Compound, Space group, Case, Method, Energy to exchange two nearby atoms [eV]
In2PSb, I-42d, "P and Sb on each other's sites, charge: 0", ML-r2SCAN+rVV10, -0.01
Hf3RhN, Cmcm, "Rh and Hf on each other's sites, charge: 0", ML-r2SCAN, 4.08
Cr2Pd2Pt, I4/mmm, "Cr and Pt on each other's sites, charge: 0", ML-r2SCAN, 0.72
Fe3IrN, Pm-3m, "Fe and Ir on each other's sites, charge: 0", ML-r2SCAN, 1.36
La2RhSi3, P63/mmc, "Rh and Si on each other's sites, charge: 0", ML-r2SCAN, 1.30
FeGeMn, P63/mmc, "Mn and Ge on each other's sites, charge: 0", ML-r2SCAN, 1.41
KLiMgO9Re2, R3, "Mg and K on each other's sites, charge: 0", ML-r2SCAN+U, 2.82
CPbZr3, Cmcm, "C and Pb on each other's sites, charge: 0", ML-r2SCAN, 4.24
Ag2InMg, Fm-3m, "In and Mg on each other's sites, charge: 0", ML-r2SCAN, 0.51
SrIr2P2, I4/mmm, "P and Ir on each other's sites, charge: 0", ML-r2SCAN, 2.91
Y2AgPd3Zn4, P-4m2, "Ag and Pd on each other's sites, charge: 0", ML-r2SCAN, -0.10
Cr3Cu3Ga2, P2/m, "Cr and Ga on each other's sites, charge: 0", ML-r2SCAN, 0.74